Calculated results with some random noise added

compound & symmetry & system & functional & remark & result \\
\hline
LaAlO3 & - & Co_i in charge state +1, rhombohedral & approximate HSE06 & At the highest saddle the closed shell isn't the lowest electronic state; If the spin changes on the way, to 2 unpaired electrons, the barrier in r2SCAN could be as low as 1.99 eV; If the spin changes on the way, to 2 unpaired electrons, the barrier in HSE06 could be as low as 1.74 eV & migration barrier (along [1 2 -1]) 2.58 eV \\
monoclinic HfO2 & P21/c & La on Hf's site next to Sn on Hf's site & approximate HSE06 & the host may rearrange around La_Hf–Sn_Hf(+1) & location of ε(+2/+1) above the valence band edge 0.52 eV \\
In2O3 & Ia-3 & Ga migration by the vacancy mechanism, bixbyite, on In's site, paired with a vacancy of In, charge -3 & approximate r2SCAN & - & activation energy for migration (in all three dimensions) 1.72 eV \\
germanium & - & As at a site normally held by Ge as a nearest neighbour of the Bi_Ge substitutional defect & approximate HSE06 & - & energy released by the reaction As_Ge(+1) + Bi_Ge(+1) → As_Ge–Bi_Ge(+2) -0.3 eV \\
4H-SiC & - & B_Si-S_C complex & approximate HSE06 & - & binding energy for E_F pinned at the conduction band's bottom 1.55 eV \\
cubic BN & - & O-on-N substitution next to Be at a site normally held by B & approximate HSE06 & - & binding energy in the neutral charge state 7.5 eV \\
diamond cubic Si & Fd-3m & one Co atom in an interstitial position and Ge occupying one Si site side by side & approximate HSE06 & - & neutral binding energy 0.03 eV \\
alpha-Al2O3 & R-3c & interstitial H atom directly beside one La atom in place of a host Al atom & approximate HSE06 & - & binding energy (positive if they attract) (La_Al(0) + H_i(+1) → La_Al–H_i(+1)) 0.81 eV \\
HfZrO4 & Pc & nearest-neighbor pair of Y in place of one Hf atom and substitutional La on the Zr sublattice, an ordered alloy & approximate HSE06 & - & charge-neutral pair binding energy 0.72 eV \\
C54 TiSi2 & - & interstitial F atoms & approximate r2SCAN & - & migration barrier (along [3 0 -1]) 0.39 eV \\
β-Si3N4 & P63/m & Ge on Si's site next to a vacancy of N & approximate HSE06 & - & binding energy of the -1 complex 0.51 eV \\
α-quartz SiO2 & - & nearest-neighbor pair of Zr on the Si site and a C atom occupying an O site & approximate HSE06 & C_O–Zr_Si(+3) has rearranged away from the named sites; C_O–Zr_Si(+3) may not be converged & pair binding energy at total charge +3 2.17 eV \\
SiGe, ordered as zinc blende (the real alloy is random) & - & interstitial F & approximate HSE06 & F_i(+1) can rearrange into a lower defect; F_i can rearrange into a lower defect & +1/-1 ionization level above the VBM 0.67 eV \\
monoclinic ZrO2 & - & Si on Zr's site next to Sr on Zr's site & approximate HSE06 & - & fixed-charge binding energy for Si_Zr(0) + Sr_Zr(-2) → Si_Zr–Sr_Zr(-2) 1.4 eV \\
InGaZnO4 & P2/m & complex of N at an O site and a vacancy on the In site, an ordered alloy & approximate HSE06 & N_O–v_In(+2) may not be converged; the host may rearrange around N_O(+2); the host may rearrange around v_In(0) & defect-pair binding energy for N_O(+2) + v_In(0) → N_O–v_In(+2) 6.2 eV \\
wurtzite GaN & - & empty N lattice site with As occupying one N site as its nearest neighbour & approximate HSE06 & - & CBM-referenced depth of ε(0/-1) 0.66 eV \\